Output of a DFT surrogate for possibly hypothetical materials

A Ni-on-Mg substitution in magnesium metavanadate (Pbcn, No. 60) (in the growth that favours it most) was studied in ML-r²SCAN with HSE06 band edges (remark: further charges may be stable), where its defect formation energy at mid-gap equals 0.09 eV.